Crystal; Symmetry; Method; Remark; Result
NiCa gate electrode on ZrO2; -; ML-r2SCAN; a learned potential made the glass; unrelaxed Wad 2.8 J/m²
Ni(111) on MgO(001) (rock salt structure); -; ML-r2SCAN+rVV10; this method failed a lab check; interfacial work of separation 1.0 J/m²
tetragonal Cs2Zr9Ru12Hg5As2; No. 115; ML-r2SCAN; -; modulus of elasticity in shear 33 GPa
In2O3–CaO glass (37 mol% In2O3, 63 mol% CaO); -; ML-r2SCAN+rVV10; a learned potential made the glass; mass density (ρ) 5.2 g/cm^3